Estimated by a model fitted to DFT

Cmcm TaB(010) on Fm-3m ThP(100); ML-estimated r2SCAN+rVV10; ideal work of separation 2.95 J/m2
PdHg(110) (P4/mmm)/Cu3Al(001) (Pmmn) interface; ML-estimated r2SCAN+rVV10; ideal work of separation 2.34 J/m2
Ir(110) (Fm-3m)/Au(100) (Fm-3m) interface; ML-estimated r2SCAN+rVV10; ideal work of separation 3.4 J/m2
P6/mmm CoSn(10-10) on I41/a CaWO4(101); ML-estimated r2SCAN+rVV10 (remark: this method failed a lab check: work of separation); ideal work of separation 0.85 J/m2
MoP2(111) (Cmc21)/Cu3Al(100) (Pmmn) interface; ML-estimated r2SCAN+rVV10; ideal work of separation 2.6 J/m2
HfO2(110) (polar orthorhombic hafnia type)–Pt(001) interface; ML-estimated r2SCAN+rVV10 (remark: this method failed a lab check: a work of adhesion's change between two substrates); ideal work of separation 1.79 J/m2
Ir2Si(001) (Pnma)/Sr3P2O8(01-15) (R-3m) interface; ML-estimated r2SCAN+rVV10 (remark: this method failed a lab check: work of separation); ideal work of separation 0.92 J/m2
Pm-3n W(111) on P-3m1 PtSe2(0001); ML-estimated r2SCAN+rVV10; ideal work of separation 2.75 J/m2
Ti5Si3(10-10) (P63/mcm)/FeAl6(100) (Cmcm) interface; ML-estimated r2SCAN+rVV10; ideal work of separation 3.3 J/m2
PrB6(111) (Pm-3m)/SrGeTeO6(0001) (P312) interface; ML-estimated r2SCAN+rVV10 (remark: this method failed a lab check: work of separation); ideal work of separation 0.64 J/m2
Co2Si(100) (Pnma)/K2PtCl4(001) (P4/mmm) interface; ML-estimated r2SCAN+rVV10 (remark: this method failed a lab check: work of separation); ideal work of separation 1.02 J/m2
CdSnAs2(100) (I-42d)/CdSiAs2(101) (I-42d) interface; ML-estimated r2SCAN+rVV10; ideal work of separation 0.78 J/m2